Rough figures, taken from calculations and perturbed at random

4H-SiC, 1NN complex of the Si vacancy with the B_Si substitutional defect by approximate HSE06 (remark: B_Si–v_Si can rearrange into a lower defect) -> ε(-2/-3) above the valence band maximum 3.07 eV
monoclinic HfO2, nearest-neighbor pair of an extra, interstitial Li atom and In in place of one Hf atom by approximate HSE06 -> neutral complex dissociation energy 5.02 eV